Task: estimate the ML-DD-RSH-CAM result for Fe on Al's site in ZnAlAsSe [R3m] (remark: further charges may be stable).
Answer: (0/-) CTL above the VBM 1.15 eV